About these data: all values are estimated by a machine-learned model of the named method and are neither calculated nor measured. Some random noise has been added.

Within ML-estimated HSE06, the binding energy (positive if they attract) (between neutral defects) for the Zr-Zn pair (Zr_i–Zn_Ca) in fluorite calcium fluoride comes to 2.03 eV.
For the (H_S + Cuᵢ) complex in 2H-WS₂ (P6₃/mmc, no. 194), the complex binding energy for neutral pair from neutral constituents (> 0 is attractive) expected from ML-estimated HSE06 is 1.2 eV.
The ML-estimated HSE06 data give the binding energy (positive if they attract) (between neutral defects) for a titanium–tantalum defect pair (Ti_{i}–Ta_{i}) in zinc-blende CdTe (F-43m) as 2.5 eV.
For interstitial Co adjacent to interstitial H in anatase (TiO$_2$), the binding energy (isolated defects minus complex) for neutral pair from neutral constituents expected from ML-estimated HSE06 is about 0.9 eV.
Within ML-estimated HSE06, the pairing energy for neutral pair from neutral constituents (positive means attraction) for the Sc(i)-Li(Y) complex in cubic Y2O3 comes to 8.8 eV.
The entry for the first-neighbour pair formed by hydrogen at a site normally held by S and a vacancy left by a missing S atom in single-layer WS₂ records the ML-estimated HSE06 binding energy (energy released when two neutral defects form a neutral pair) as 0.78 eV.
For a Hf–Pd defect pair (Hf_i–Pd_Mo) in 2H-MoS2, the complex binding energy (neutral defects, positive = bound) at the ML-estimated HSE06 level of theory is 4.4 eV.
ML-estimated HSE06 puts the binding energy E_b for neutral pair from neutral constituents (positive if bound) for Ba on Hf's site next to Bi on Hf's site in HfZrO4 (Pc, an ordered alloy) at 4.1 eV.
As for a Sc–Co defect pair (Sc_Al–Co_i) in zinc-blende AlAs, the pair binding energy (neutral pair from neutral constituents, positive if bound) with ML-estimated HSE06 comes out at about 0.4 eV.
Result for F on P's site next to Fe on In's site in zinc-blende InP (F-43m), ML-estimated HSE06 level, pair binding energy for neutral defects (energy released on pairing): about 0.14 eV.
ML-estimated HSE06 puts the binding energy (positive if they attract) (between neutral defects) for Bi on Y's site next to Ga on Y's site in cubic Y2O3 (Ia-3) at 1.1 eV.
